Calculated results with some random noise added

N_{O}-Na_{i} in quartz (silicon(IV) oxide) (space group P3221) was studied in approximate HSE06 (remark: the host may rearrange around N_O–Na_i(-2); some electrons of N_O–Na_i(-2) may be the host's own), where its transition level below conduction band (0/-2) equals 0.49 eV.

F_{O}-Sr_{Hf} in orthorhombic hafnium(IV) oxide (space group Pca21) was studied in approximate HSE06, where its transition level below conduction band (-1/-3) equals 0.1 eV.